- a-HfO2–B2O3–ZrO2 (59.3 mol% HfO2, 16.3 mol% B2O3, 24.4 mol% ZrO2): ML-r²SCAN+rVV10 (remark: a learned potential made the glass) density ρ 6.95 g/cm^3
- In0.3125Al0.6875As0.6875Sb0.3125/Al0.625Ga0.375As0.4375Sb0.5625 on GaSb(001): ML-HSE06+SOC (remark: this method failed a lab check) conduction band step from In0.3125Al0.6875As0.6875Sb0.3125 to Al0.625Ga0.375As0.4375Sb0.5625 0.20 eV
- Fr2NaYF6 [Fm-3m]: ML-r²SCAN rigidity modulus 20.8 GPa
- Zn2TeSe [P-4m2], point defect N_Se: ML-r²SCAN+rVV10 with HSE06 band edges (remark: further charges may be stable) trap level Et − Ev (0/−1) 0.04 eV
- rocksaline MgWN2, point defect H_i: an ML model of the study of a defect (r²SCAN, against HSE06's band edges, with one trapped carrier's self-interaction removed) (remark: further charges may be stable) defect formation enthalpy at mid-gap EF under the growth conditions most favourable to the defect 3.47 eV
- rhombohedral SrCN2 (01-12)/orthorhombic Ca2Ge (001) heterojunction: ML-r²SCAN+rVV10 with HSE06 band edges valence band step from Ca2Ge to SrCN2 -3.49 eV
- Cs3La2YO6 [C2/m]: ML-r²SCAN (remark: without LO-TO splitting) highest Γ-point phonon frequency 471 cm^-1
- Pt3Zn/Ga2AsP (110) Schottky contact: ML-r²SCAN with HSE06 band edges (remark: this method failed a lab check) n-type Schottky barrier height 1.09 eV
- Al2O3 with an AlGa overlayer, interfacial oxygen 7 nm⁻²: ML-r²SCAN (remark: a learned potential made the glass; this method failed a lab check) effective work function 4.03 eV
- Mg3HgO4 [Cmmm], point defect Ce_Hg: ML-HSE06 (remark: further charges may be stable) trap level Et − Ev (+1/0) 2.14 eV
- Y3Ag2Ga3(010) slab [Cmcm]: ML-r²SCAN WF 3.25 eV
- cubic SrHg (110)/monoclinic InTaO4 (010) stack: ML-r²SCAN+rVV10 with HSE06 band edges (remark: this method failed a lab check) n-type Schottky barrier height 1.29 eV
- Sr5Al6O14 [Cmc21], neutral point defect V_Al, Al-rich limit: ML-r²SCAN formation energy E_f 11.96 eV
- amorphous SiO2/HfO2 with an oxide layer of 75% Y and 25% Te: ML-r²SCAN (remark: a learned potential made the glass; this method failed a lab check; the HfO2 is largely crystalline) threshold voltage shift ΔVth -0.432 V
- LiCr2Ga3TcRh9 [P4/mmm]: ML-r²SCAN bare plasma frequency ωpl 2.82 eV
- Os (0001) coating on B-terminated rhenium diboride-type ReB2 (0001): ML-r²SCAN+rVV10 (remark: this method failed a lab check) work of separation 4.01 J m⁻²